crystal & symmetry & system & method & result \\
\hline
LiScO2 & R-3m & - & ML-r2SCAN+U & in-plane (ab) hole effective mass 2.15 m0 \\
ordered Sr$_{0.5}$Ca$_{0.5}$PdSi & Cm, monoclinic & - & ML-r2SCAN meta-GGA & reflectivity at 450 nm 44.8 % \\
RbAg$_3$Se$_2$ (rubidium silver selenide) & C2/m, monoclinic & at 300 K & ML-r2SCAN meta-GGA & lattice thermal conductivity at a crystallite size of 100 nm 0.402 W m-1 K-1 \\
MgCoZn & Imma & - & ML-r2SCAN meta-GGA & volume magnetization μ$_{0M}$ 0.129 T \\